Estimated by a model fitted to DFT

{"formula": "Pm-3m FeNi3(111) on P63/mmc Hf2S(0001)", "xc": "surrogate r2SCAN+rVV10", "work of separation [J/m^2]": 4.59}
{"formula": "SrSnO3 (001)–NiAl (110) interface", "xc": "surrogate r2SCAN+rVV10", "remark": "this method failed a lab check: a work of adhesion's change between two substrates", "work of separation [J/m^2]": 2.07}
{"formula": "bcc Cs (111)/tetragonal PdHg (101) junction", "xc": "surrogate r2SCAN+rVV10", "work of separation [J/m^2]": 1.03}
{"formula": "Fm-3m PtSn2(111) on Fm-3m Ag(111)", "xc": "surrogate r2SCAN+rVV10", "work of separation [J/m^2]": 1.46}
{"formula": "cubic Ir (111)/orthorhombic Ba2ZnSb2 (010) junction", "xc": "surrogate r2SCAN+rVV10", "remark": "this method failed a lab check: work of separation", "work of separation [J/m^2]": 2.04}
{"formula": "B-terminated MoB2 (0001)–Co (0001) interface", "xc": "surrogate r2SCAN+rVV10", "remark": "this method has passed no lab check, and failed one on pairs that react", "work of separation [J/m^2]": 4.58}
{"formula": "tetragonal Nb3B2 (100)/orthorhombic CoGe2 (110) junction", "xc": "surrogate r2SCAN+rVV10", "work of separation [J/m^2]": 4.44}
{"formula": "orthorhombic LaRh (001)/rhombohedral TlSbTe2 (0001) junction", "xc": "surrogate r2SCAN+rVV10", "remark": "this method failed a lab check: work of separation", "work of separation [J/m^2]": 1.16}